Machine-learning estimates, not calculations

CdZnTe$_{2}$ (100) [zincblende (110)]/BaHCl (001) stack / estimated r2SCAN+rVV10 / separation work: 0.3 J/m²